ML-r²SCAN predicts that CuFeSeS in Pmm2 (at 300 K) has an isotopically pure lattice thermal conductivity of 8 W/(m K).
ML-r²SCAN predicts that La2MgSiO6 in R-3 (at 300 K) has an isotopically pure lattice thermal conductivity of 5 W/(m K).
ML-r²SCAN predicts that rubidium dititanate (Rb2Ti2O5) in P1, triclinic has a mean lattice thermal conductivity with one isotope of each element at 300 K by the Boltzmann equation in r2SCAN of 1.4 W/(m K).
ML-r²SCAN predicts that SnGe4Si5 in I-4 (temperature: 300) has a mean lattice thermal conductivity with one isotope of each element at 300 K by the Boltzmann equation in r2SCAN of 54 W/(m K).